Machine-learning estimates, not calculations

* orthorhombic Pd3B(001)/C15 YRh2(110): ML-estimated r2SCAN+rVV10 work of separation W_sep 3.68 J m-2
* tetragonal SnO2(101)/orthorhombic RuAs2(010): ML-estimated r2SCAN+rVV10 work of separation W_sep 1.43 J m-2
* tetragonal TiAl(001)/fcc Cu(111): ML-estimated r2SCAN+rVV10 work of separation W_sep 3.99 J m-2
* P63/mmc Ti(10-11) on R-3c Ti2O3(01-12): ML-estimated r2SCAN+rVV10 work of separation W_sep 2.85 J m-2
* AlB2-type ThNi2(0001)/trigonal Li2CeP2(0001): ML-estimated r2SCAN+rVV10 (remark: this method failed a lab check: work of separation) work of separation W_sep 2.24 J m-2
* cubic KMgF3(100)/tetragonal AgLaOS(102): ML-estimated r2SCAN+rVV10 work of separation W_sep 1 J m-2
* bcc Li(111)/β-Mo2N(001): ML-estimated r2SCAN+rVV10 work of separation W_sep 2.14 J m-2
* Pmn21 Cu2CdSiSe4(010) on P-3m1 MgBr2(0001): ML-estimated r2SCAN+rVV10 work of separation W_sep 0.2 J m-2
* bcc Nb(100)/SiO2(110) [I-42d]: ML-estimated r2SCAN+rVV10 (remark: this method failed a lab check: work of separation) work of separation W_sep 2.19 J m-2
* cubic SrF2(111)/rhombohedral Sr3P2O8(0001): ML-estimated r2SCAN+rVV10 work of separation W_sep 0.38 J m-2
* tetragonal FeNi(001)/hexagonal Dy(0001): ML-estimated r2SCAN+rVV10 work of separation W_sep 3.37 J m-2
* tetragonal YB4(001)/C15 YNi2(100): ML-estimated r2SCAN+rVV10 work of separation W_sep 4.71 J m-2